Neural-network predictions

formula	space group	system	method	remark	result
Al0.4375Ga0.5625As/Al0.5Ga0.5As heterostructure, coherently strained to (110)-oriented AlP	-	-	ML-HSE06+SOC	this method failed a lab check	ΔEc (Al0.5Ga0.5As relative to Al0.4375Ga0.5625As) -0.06 eV
Ag (111)/NaTaO3 (010) interface	-	-	ML-r²SCAN+rVV10 with HSE06 band edges	-	electron barrier height 0.78 eV
Rb3NbTe3Se	R3m, no. 160	-	ML-r²SCAN+rVV10	-	estimated energy gap 1.46 eV
LaBiCu2O2S2	P4mm	-	ML-DFT (r2SCAN)	-	rigidity modulus 35.9 GPa
AuGeAs	C2, no. 5	Se on the As site	ML-r²SCAN with HSE06 band edges	further charges may be stable	(+1/0) level relative to the valence band maximum 0.43 eV
BiAlSe (013)	Pnma, no. 62	from the bulk band edges	ML-hybrid DFT (HSE06)	-	valence band maximum below the vacuum level 5.43 eV
Sr2ZnGe2O7	P-421m	(100) surface, from the bulk band edges	ML-DFT (r2SCAN)	-	valence band maximum below the vacuum level 7.20 eV
AlAs0.375P0.625/AlSb on In0.1875Al0.8125P(001)	-	-	ML-HSE06+SOC	this method failed a lab check	ΔEc (AlSb relative to AlAs0.375P0.625) -0.04 eV
amorphous Zr35Te53S12	-	-	ML-r²SCAN+rVV10	a learned potential made the glass	tensile modulus 36.6 GPa
wurtzite-stannite Cu2MgSiS4	-	Mn on the Si site	ML-r²SCAN with HSE06 band edges	further charges may be stable	(0/-1) level relative to the valence band maximum 1.01 eV
PrHS (20-21)	P63/mmc, no. 194	-	ML-DFT (PBEsol)	-	specific surface energy 0.97 J m-2
Sc13GeSe9	Immm, no. 71	-	ML-DFT (r2SCAN)	-	estimated energy gap 0.00 eV
PtGe2Ga2	P4/mmm, no. 123	-	ML-DFT (r2SCAN)	-	estimated energy gap 0.00 eV
Ta2Se/ML h-BN contact	-	-	ML-r²SCAN+rVV10 with HSE06 band edges	this method failed a lab check	electron barrier height 2.65 eV
a-SbTe9	-	-	an ML model of a learned potential	-	density ρ 6.02 g cm⁻³
amorphous Ag75Hf25 oxide	-	-	ML-r²SCAN+rVV10	a learned potential made the glass	E_form -1.67 eV per atom